Approximate values from a learned model for known or invented materials (not first-principles results)

We ran ML-r2SCAN+rVV10 on amorphous Ge21As11Te47Se21 (at.%) (remark: a learned potential made the glass) and found that its formation energy is 0.00 eV/atom.